formula	space group	case	theory	remark	result
Pnma MgB4(001)/P63/mmc AgAlO2(11-20) heterojunction	-	-	ML-r2SCAN+rVV10 with HSE06 band edges	-	valence-band edge of MgB4 above that of AgAlO2 2.44 eV
amorphous Al77Hf23 oxynitride with 39% N	-	-	ML-r2SCAN+rVV10	a learned potential made the glass	E 178 GPa
orthorhombic Rb2Se3	Cmc21	at T = 300 K	ML-r2SCAN+rVV10	-	κL (isotopically pure) 0.69 W/m·K
cubic Ge(SO3)2	Pm-3m	-	ML-r2SCANh	-	static relative permittivity 8.1
Fm-3m CsH(100)/P63mc CdSe(0001)A heterojunction, lattice match 2	-	-	ML-r2SCAN+rVV10 with HSE06 band edges	-	valence-band edge of CsH above that of CdSe -0.28 eV
tetragonal YZrSb (001)	I4/mmm	-	ML-r2SCAN meta-GGA	-	r2SCAN-calculated hydrogen adsorption energy ΔE_H -0.29 eV
cubic Nb4Ir2N	Fd-3m	Ir_Nb + Nb_Ir antisite pair, charge: 0	ML-r2SCAN meta-GGA	-	swap energy ΔE_swap for two nearby atoms 1.80 eV
orthorhombic Y2GeO5 (010)	Pnnm	from the bulk band edges	ML-r2SCAN meta-GGA	-	E_vac − E_VBM 7.05 eV
V5Co	Cmmm	(001) surface	ML-RPBE	-	RPBE ΔE_ads(*H) -0.86 eV
non-crystalline ZrTeSiTaOx (Zr:Te:Si:Ta = 29:28:24:19)	-	-	ML-r2SCAN+rVV10	a learned potential made the glass	E 72 GPa
cubic Ti6AlP6Pd2Ru3	F-43m	-	ML-r2SCAN+rVV10	-	bulk elastic modulus 183 GPa
tetragonal BPSe4	I-4	-	ML-r2SCAN+rVV10	-	hole effective mass 0.67 m₀
tetragonal LaMoSbO6	P-421m	at T = 300 K	ML-r2SCAN meta-GGA	-	κL (isotopically pure) 1.47 W/m·K
Ga4Cu8PtRh2O15	P63/mcm	-	ML-HSE06, on the structure from r2SCAN+U	-	clamped-ion dielectric permittivity ε(∞) 5.72
orthorhombic Lu2TiO5 (021)	Cmcm	-	an ML model of the study of adsorption in HSE06+D4 (starting from r2SCAN's structures)	-	H adsorption energy (HSE06+D4) 0.28 eV
orthorhombic Bi2Sn2Se3	Pmc21	-	ML-rev-vdW-DF2	-	predicted band gap 0.00 eV
R-3m Ge4As2Te7(0001)/P-3m1 MgCl2(0001) heterojunction	-	-	ML-r2SCAN+rVV10 with HSE06 band edges	-	valence-band edge of Ge4As2Te7 above that of MgCl2 4.65 eV
film of C2/m Gd3BiO3(100) on F-43m TiNiSn(110)	-	-	ML-r2SCAN+rVV10	this method failed a lab check	W_sep 1.95 J m⁻²
Tl2Ca2Se3	I213	-	ML-r2SCAN+rVV10	-	predicted band gap 1.76 eV
CdGa on amorphous HfO2	-	-	ML-r2SCAN meta-GGA	a learned potential made the glass	ideal work of separation with unrelaxed surfaces 0.67 J m⁻²
hexagonal K5Au3Hf4O12 (20-21)	P-62m	-	ML-r2SCAN meta-GGA	-	surface energy γ 0.90 J m⁻²
triclinic Li2Au3P4	P-1	-	ML-r2SCAN+rVV10	-	predicted band gap 0.00 eV
N-terminated diamond(111)–NiP3 interface	-	-	ML-r2SCAN with HSE06 band edges	this method failed a lab check	Schottky barrier to the conduction band 1.16 eV
triclinic C20H17F5N2P2	P1	-	ML-r2SCAN+rVV10	-	hole effective mass 10.2 m₀
3C-SiC(110)–Co interface	-	-	ML-r2SCAN meta-GGA	-	interfacial energy 2.78 J m⁻²
orthorhombic La2Ta3O8S2	Pnnm	fluorine-on-oxygen substitution	ML-r2SCAN with HSE06 band edges	further charges may be stable	charge-state transition level (+/0) referenced to the VBM 1.16 eV
La0.5Bi0.5ScO3/Sr0.5Pb0.5Hf0.25Ti0.75O3 on PbSnO3(001)	-	-	an ML model of a dielectric-dependent hybrid+SOC	this method failed a lab check	valence-band edge of La0.5Bi0.5ScO3 above that of Sr0.5Pb0.5Hf0.25Ti0.75O3 -0.11 eV
monoclinic K2(NH3)H2	Cm	lithium-on-nitrogen substitution	ML-r2SCAN with HSE06 band edges	further charges may be stable	charge-state transition level (0/-) referenced to the VBM 4.09 eV
Lu4Ta7Ge6	Im-3m	-	ML-r2SCAN meta-GGA	-	electrical resistivity at 300 K 73 μΩ cm
rhombohedral La4Te2SeN2	R-3m	-	ML-r2SCAN+rVV10	-	average electron effective mass 0.75 m₀
a-Ga0.9Hf0.1O1.13N0.28/InP gate stack	-	-	ML-r2SCAN with hybrid band edges	a learned potential made the glass; this method failed a lab check	conduction band offset (Ga0.9Hf0.1O1.13N0.28 relative to InP) 0.70 eV
rhombohedral AlGeS3 (0001)	R-3	-	ML-r2SCAN+rVV10	-	E_vac − E_VBM 6.54 eV